# A fitted model's guesses for possibly hypothetical materials

Calculations on a Mo(110)/GaN(11−20) stack with ML-r2SCAN+rVV10 with HSE06 band edges yield an n-type Schottky barrier of 1.01 eV.

With an ML model of a dielectric-dependent hybrid + SOC, we obtain for the Sr0.5Pb0.5Hf0.25Ti0.75O3/PbZrO3 heterojunction, coherently strained to (001)-oriented KTaO3 (remark: this method failed a lab check) a valence band offset (Sr0.5Pb0.5Hf0.25Ti0.75O3 relative to PbZrO3) of 0.05 eV.